Surrogate-model predictions for real and hypothetical materials (not first-principles results):

1. TiVGeZn (P63mc): ML-DFT (r2SCAN) smallest principal value of unscreened ħω_p 2.2 eV
2. AuRh5Ti2 (F-43m): ML-DFT (r2SCAN) ρ_calc 12 g cm⁻³